Surrogate-model predictions

{"compound": "wurtzite ZnO", "space_group": "P63mc", "system": "1NN complex of one Se atom in place of a host O atom with an interstitial Zn atom", "method": "ML-predicted HSE06", "binding energy for Se_O(0) + Zn_i(+2) → Se_O–Zn_i(+2) [eV]": 0.29}
{"compound": "beta-Ga2O3", "space_group": "C2/m", "system": "Se in place of one O atom paired with an Y_Ga substitution", "method": "ML-predicted HSE06", "binding energy for E_F pinned at mid-gap [eV]": -0.26}
{"compound": "zinc-blende InP", "space_group": "F-43m", "system": "La on In's site next to interstitial F", "method": "estimated HSE06", "binding energy (positive if they attract) (Fermi level at the valence band's top) [eV]": 0.35}
{"compound": "4H-SiC", "system": "first-neighbour pair formed by substitutional Sn on the Si site and one Zn atom in place of a host Si atom", "method": "ML-estimated HSE06", "binding energy (attraction positive) for Sn_Si(0) + Zn_Si(+1) → Sn_Si–Zn_Si(+1) [eV]": -0.02}
{"compound": "HfZrO4", "space_group": "Pc", "system": "Zn in place of one Hf atom paired with interstitial O, an ordered alloy", "method": "surrogate HSE06", "remark": "shallow levels aren't counted", "transition level above valence band (0/-2) [eV]": 1.57}
{"compound": "sapphire (Al2O3)", "system": "1NN complex of substitutional Ga on the Al site with Ag on the Al sublattice", "method": "ML-HSE06", "remark": "shallow levels aren't counted", "position of the -1/-2 level above the VBM [eV]": 2.24}
{"compound": "HfO2", "space_group": "Pca21", "system": "diffusing Cr interstitials [+1], polar orthorhombic", "method": "ML-r2SCAN", "migration energy [eV]": 2.34}
{"compound": "rutile (TiO2)", "system": "Ga-on-Ti substitution adjacent to Be on the Ti sublattice", "method": "surrogate HSE06", "remark": "shallow levels aren't counted", "ε(+1/0) − E_V [eV]": 0.44}
{"compound": "orthorhombic Si2N2O", "system": "nearest-neighbour pair of the Ga-on-Si substitution and Mg occupying one Si site", "method": "estimated HSE06", "energy lowering upon pairing, Ga_Si(0) + Mg_Si(+1) → Ga_Si–Mg_Si(+1) [eV]": 0.79}
{"compound": "zinc-blende GaP", "system": "complex of a single Ag atom replacing Ga and a single Mg atom replacing Ga at nearest-neighbour separation", "method": "ML-predicted HSE06", "reaction energy gain for Ag_Ga(-2) + Mg_Ga(-1) → Ag_Ga–Mg_Ga(-3) [eV]": -0.64}
{"compound": "α-quartz SiO2", "system": "Zn_Si-F_i complex", "method": "ML-HSE06", "remark": "shallow levels aren't counted", "transition level above valence band (-1/-2) [eV]": 3.67}
{"compound": "wurtzite AlN", "system": "Si occupying one Al site and an extra C atom between lattice sites side by side", "method": "ML-predicted HSE06", "remark": "shallow levels aren't counted", "0/-1 thermodynamic level below the CBM [eV]": 2.28}